These calculated values have been blurred a little, so none is exact.

For reference, the approximate r2SCAN migration barrier (in all three dimensions) for vacancy-mediated vanadium diffusion on the Pt sublattice in fcc Pt (remark: In r2SCAN the guest polarises the host, so that the supercell has 14 Bohr magnetons at the lowest form, and 4 at the saddle) is 1.4 eV.
We consider S on O's site in alpha-quartz SiO2 (P3221) (remark: S_O(+2) may not be converged; the host may rearrange around S_O(+2)), for which the approximate PBE0 transition level above valence band (+2/+1) is 0.28 eV.
Based on approximate HSE06, the transition level above valence band (+1/0) for S on O's site next to a vacancy of O in monoclinic HfO2 (P21/c) (remark: a level of S_O–v_O may be missing) is estimated at 4.20 eV.
For the Ge/Si<sub>0.25</sub>Ge<sub>0.75</sub>(001) heterojunction with an interfacial Ge or Si atom replaced by Zn (0.79×10¹⁴/cm²) (remark: the alloy is an ordered stand-in), approximate r2SCAN gives the segregation energy (from the interior of Ge) as about -0.05 eV.
For the boron dopant replacing germanium at site 3 of atomic plane 4 (coordinated by 3 Ge and 1 Si) at the interface between Si<sub>0.5</sub>Ge<sub>0.5</sub> and amorphous Ti<sub>0.33</sub>(Si,Ge)0.67, sample 2, the shift of the electron barrier at the approximate HSE06 + SOC level of theory is 0.8 eV.
According to approximate r2SCAN, the energy relative to the main interface site (in place of Ga, in the interior of GaAs) for Sn in place of Ga or In at the interface of In0.5Ga0.5P on GaAs(001) (1.56×10¹⁴ per cm²) equals about 0.06 eV.
Next is S on C's site next to a vacancy of Si in 4H-SiC (P63mc) (remark: S_C–v_Si can rearrange into a lower defect), where approximate r2SCAN puts the transition level above valence band (+1/0) at about 0.82 eV.
Using approximate HSE06 + SOC, we find that the electron barrier from the first layer into the second for a GaAs<sub>1−x</sub>P<sub>x</sub> (x = 0.8125)/GaAs<sub>1−x</sub>P<sub>x</sub> (x = 0.4375) heterostructure, (001) orientation, at the in-plane lattice constant of GaAs<sub>0.375</sub>P<sub>0.625</sub> is 0.06 eV.
Estimated binding energy (positive if they attract) (between neutral defects) for S on P's site next to Zn on Ga's site in zinc-blende GaP (F-43m) (approximate HSE06): about 2.72 eV.
The binding energy (positive if they attract) (Li_Zn(-1) + v_Zn(-1) → Li_Zn–v_Zn(-2)) obtained with approximate r2SCAN for Li substituting for Zn paired with a vacancy on the Zn sublattice in wurtzite ZnO (P6<sub>3</sub>mc, no. 186) (remark: Li_Zn probably holds its hole too weakly here) is -0.49 eV.
According to approximate HSE06, the binding energy (positive if they attract) (between neutral defects) for Al substituting for Ti paired with Na substituting for Sr in tetragonal TiSrO<sub>3</sub> (I4/mcm, no. 140) (remark: sensitive to the host's soft mode; the perfect host can distort, which the reference lacks; the host may rearrange around Al_Ti–Na_Sr(0)) equals 0.7 eV.
The approximate HSE06 number for the transition level above valence band (0/-2) of B substituting for Ge paired with F at an interstitial site in zinc-blende Si<sub>0.5</sub>Ge<sub>0.5</sub> (ordered alloy) (remark: B_Ge–F_i(0) can rearrange into a lower defect; B_Ge–F_i can rearrange into a lower defect) is about 0.79 eV.
In the approximate HSE06 description of Sn substituting for Al in wurtzite AlN, the metastable transition level below conduction band (0/-1) is 1.38 eV.
Turning to a CaS (100)/Gd<sub>3</sub>BiO<sub>3</sub> (100) stack (remark: 4f levels left out), the approximate r2SCAN+rVV10 with HSE06 band edges valence offset (film less substrate) amounts to -3.1 eV.
Next is K hopping between interstitial positions in zircon-type ZrSiO<sub>4</sub> (q=+1), where approximate r2SCAN puts the upper bound on the migration barrier (in all three dimensions) at about 2.49 eV.
The approximate r2SCAN energy relative to the main interface site (in place of Si, in the sixth atomic layer of Si) for As incorporated on Ge or Si sites at the boundary between the Si<sub>0.5</sub>Ge<sub>0.5</sub> layer and the underlying Si(001) (1.69×10¹⁴/cm²) (remark: the alloy is an ordered stand-in) is about -0.1 eV.
